{"formula": "Ca4CdS5", "sg": "I-4m2", "case": "(100) facet, from the bulk band edges", "xc": "ML-r2SCAN", "ionization potential (IP) [eV]": 5.41}